Machine-learning estimates, not calculations

cubic MgPd(100) on top of Td-TaIrTe4(001) by estimated r2SCAN+rVV10 => work per unit area to separate the interface into two free surfaces 1.34 J/m2
tetragonal W2B(211) on top of cubic SrMg(110) by estimated r2SCAN+rVV10 => work per unit area to separate the interface into two free surfaces 2.53 J/m2